Estimated by a model fitted to DFT

Calculations on VH₂(110)/monoclinic Al₂O₃(100) with ML-estimated r2SCAN+rVV10 (remark: this method failed a lab check: work of separation) yield a W_sep of 1.21 J/m².
Calculations on TaNi₃(001)/YSi(001) with ML-estimated r2SCAN+rVV10 yield a W_sep of 3.31 J/m².
With ML-estimated r2SCAN+rVV10, we obtain for MoSi₂(001)/RbCl(110) (remark: this method failed a lab check: work of separation) a W_sep of 0.44 J/m².
With ML-estimated r2SCAN+rVV10, we obtain for SrHfO₃(010)/ZnAl₂O₄(100) a W_sep of 2.49 J/m².
Calculations on V(110) on V2C(111) (ζ-Fe2N structure) with ML-estimated r2SCAN+rVV10 (remark: this method has passed no lab check, and failed one on pairs that react) yield a W_sep of 4.82 J/m².
With ML-estimated r2SCAN+rVV10, we obtain for TaAs₂(201̄)/ZnSb₂O₆(101) (remark: this method failed a lab check: work of separation) a W_sep of 1.07 J/m².
Calculations on Pm-3m Ni3Ge(100) on Fm-3m NaF(100) with ML-estimated r2SCAN+rVV10 (remark: this method failed a lab check: work of separation) yield a W_sep of 0.52 J/m².
Calculations on the SiO₂(110) (rutile type)/Al(111) interface with ML-estimated r2SCAN+rVV10 (remark: this method failed a lab check: a work of adhesion's change between two substrates) yield a W_sep of 0.82 J/m².
Calculations on I4/mmm TiGa3(001) on Pm-3m TaIr3(100) with ML-estimated r2SCAN+rVV10 yield a W_sep of 6.03 J/m².
With ML-estimated r2SCAN+rVV10, we obtain for P-3m1 ZrTe2(0001) on F-43m ZnSe(111)B (remark: this method failed a lab check: work of separation) a W_sep of 0.41 J/m².
Calculations on LaTe(100)/SnO₂(110) with ML-estimated r2SCAN+rVV10 (remark: this method failed a lab check: work of separation) yield a W_sep of 2.28 J/m².
Calculations on NbAs(001)/TaRu(110) with ML-estimated r2SCAN+rVV10 yield a W_sep of 5.11 J/m².
With ML-estimated r2SCAN+rVV10, we obtain for ZrB₁₂(100)/β-Co(111) a W_sep of 4.46 J/m².
With ML-estimated r2SCAN+rVV10, we obtain for TaS₂(0001)/TaC(100) a W_sep of 1.17 J/m².
Calculations on SrSnO₃(001)/LaScO₃(100) with ML-estimated r2SCAN+rVV10 yield a W_sep of 3.01 J/m².
Calculations on Pd₇Se₂(001)/CuTe(001) with ML-estimated r2SCAN+rVV10 yield a W_sep of 1.02 J/m².